Estimates from a network trained on simulations for real and hypothetical materials (not simulated directly).

| formula | space group | method | cohesive energy with SOC [eV/atom] |
|---|---|---|---|
| monoclinic K2Pb2S3 | C2/c | ML-r2SCAN+rVV10 | 3.06 |
| Na3Ca3InSb4 | P63mc | ML-r2SCAN+rVV10 | 2.96 |